compound & theory & remark & work of separation [J/m^2] \\
\hline
Tl(0001) on YOF(0001) (rhombohedral oxyfluoride structure) & ML-r2SCAN+rVV10 & this method failed a lab check & 0.32 \\
Nb(110) deposited on BN(0001) (layered boron nitride type) & ML-r2SCAN+rVV10 & this method failed a lab check & 0.65 \\
Pt(001) deposited on ilmenite-structured MgTiO$_3$(10$\bar{1}$4) & ML-r2SCAN+rVV10 & this method failed a lab check & 1.13 \\
Pt(111) deposited on MoSi-ended W5Si3-structured Mo$_5$Si$_3$(110) & ML-r2SCAN+rVV10 & this method failed a lab check & 4.95 \\
La(001) deposited on wurtzite-structured GaN(10$\bar{1}$0) & ML-r2SCAN+rVV10 & this method failed a lab check & 2.57 \\
In(101) on Ga2O3(100) (β-gallia structure) & ML-r2SCAN+rVV10 & this method failed a lab check & 0.47 \\
Ir(001) deposited on C49-structured ZrSi$_2$(001) & ML-r2SCAN+rVV10 & this method failed a lab check & 5.31 \\
Mo(110) deposited on FeB-structured ZrSi(111) & ML-r2SCAN+rVV10 & this method failed a lab check & 4.05 \\
CoAl(110) deposited on Zr-ended aluminium diboride-structured ZrB$_2$(0001) & ML-r2SCAN+rVV10 & this method failed a lab check & 4.47 \\
Au(001) deposited on scheelite-structured CaWO$_4$(112) & ML-r2SCAN+rVV10 & this method failed a lab check & 0.52 \\
Sc(0001) deposited on GeO$_2$(100) (rutile type) & ML-r2SCAN+rVV10 & this method failed a lab check & 4.97 \\
CuPd(110) deposited on orthorhombic perovskite-structured NaTaO$_3$(010) & ML-r2SCAN+rVV10 & this method failed a lab check & 0.71 \\